Predictions of a model fitted to DFT

## β-W, dilute Ti dopant
ML-r²SCAN results
solution energy E_sol (elemental solute reference): -0.4 eV

## amorphous Sb54As38S8
ML-r2SCAN+D3 results
remark: a learned potential made the glass
ΔEf: 0.0 eV atom⁻¹

## DyCoCd in Cmcm
ML-r²SCAN results
remark: 4f levels left out
estimated band-gap energy: 0.0 eV

## Y2O3 in Pnma, Hf on Y's site
ML-HSE06 results
remark: further charges may be stable
(+/0) defect level above the top of the valence band: 4.3 eV

## AgGaTeS in Cc, point defect Si(Ga)
ML-DD-RSH-CAM results
remark: further charges may be stable
(0/−) defect level above the top of the valence band: 1.9 eV

## Pt (001) on rock salt-structured KBr (001)
ML-r2SCAN+rVV10 with HSE06 band edges results
n-type barrier height: 2.7 eV

## amorphous ZrO2-TeO2 (molar ratio 70:30)
ML-r2SCAN+rVV10 results
remark: a learned potential made the glass
mass per unit volume: 5.4 g/cm^3

## NaSbO3 in R-3c
ML-r2SCANh results
estimated band-gap energy: 3.0 eV

## Fe in P63/mmc, dilute Sc dopant
ML-r²SCAN results
solution energy E_sol (elemental solute reference): 0.4 eV

## Ga3Cr/a-HfSiO4
ML-r²SCAN results
remark: a learned potential made the glass
unrelaxed work of adhesion: 0.4 J m-2

## crystalline Nb3Ti on amorphous HfSiO4
ML-r²SCAN results
remark: a learned potential made the glass; this method failed a lab check
effective gate work function φm,eff: 4.0 eV

## BaHgTe2 in I4/mcm
ML-HSE06 results
estimated band-gap energy: 1.2 eV

## Cu2TiF6 in P42/mnm
ML-r²SCAN results
hole effective mass mh*: 9 m_0

## Fm-3m BaF2(111) on Pm-3m CsCl(110)
ML-r2SCAN+rVV10 with HSE06 band edges results
valence band offset Ev(BaF2) − Ev(CsCl): -2.1 eV

## WSe3(100) surface in P21
ML-r²SCAN results
valence band maximum below the vacuum level: 5.3 eV

## In0.4375Ga0.5625As/Al0.6875Ga0.3125As, pseudomorphic on GaAs(001)
ML-HSE06+SOC results
remark: this method failed a lab check
conduction band offset Ec(Al0.6875Ga0.3125As) − Ec(In0.4375Ga0.5625As): 0.6 eV